Surrogate-model predictions

ML-HSE06 run on rutile GeO2 in P42/mnm, F on O's site next to interstitial N (remark: shallow levels aren't counted) finished: ε(2+/3+) − E_v = 0.64 eV
ML-estimated HSE06 run on wurtzite ZnO in P63mc, no. 186, vacancy–As complex (V_Zn–As_Zn) finished: binding energy E_b (positive if bound) for As_Zn²⁺ + V_Zn²⁻ -> (As_Zn-V_Zn)⁰ = 2.2 eV
estimated r2SCAN run on W in Im-3m, no. 229, diffusion of W-site O via W vacancies, bcc finished: migration barrier = 1.77 eV
surrogate HSE06 run on CaF2 in Fm-3m, Mg on Ca's site next to Na on Ca's site finished: binding energy E_b (positive if bound) for Mg_Ca⁺ + Na_Ca⁰ -> (Mg_Ca-Na_Ca)⁺ = 0.5 eV